Approximate values: calculated results with some random noise added.

Here the n-type Schottky barrier height for an AuGa2/Cd2SeTe(110) Schottky contact (remark: this method failed a lab check: a barrier's change between two contacts on one III–V crystal; this method failed a lab check: a barrier's change between two nitrides or other such compounds on Si or Ge) is given by approximate r2SCAN with HSE06 band edges as about 0.5 eV.
Estimated n-type Schottky barrier height for a film of body-centered cubic Na(100) on cubic PrN(100) (remark: this method failed a lab check: a barrier's change between two metals on one substrate; 4f levels left out) (approximate r2SCAN+rVV10 with HSE06 band edges): -0.27 eV.
With approximate r2SCAN+rVV10 with HSE06 band edges, the n-type Schottky barrier height for a film of tetragonal HfSiS(001) on cubic HfO2(110) (remark: this method failed a lab check: a barrier's change between two metals on one substrate) is 3.59 eV.
Result for a film of fcc Cu(100) on orthorhombic FeP2(101) (remark: this method failed a lab check: a barrier's change between two metals on one substrate), approximate r2SCAN+rVV10 with HSE06 band edges level, n-type Schottky barrier height: about 0.87 eV.
Our approximate r2SCAN with HSE06 band edges estimate of the n-type Schottky barrier height for a Ru2B3/3C-SiC(110) Schottky contact (remark: this method failed its lab check) is about 0.63 eV.
Within the approximate r2SCAN+rVV10 with HSE06 band edges approximation, the n-type Schottky barrier height for ZrO2(−111) (baddeleyite structure) covered by AgMg(110) takes the value 0.73 eV.
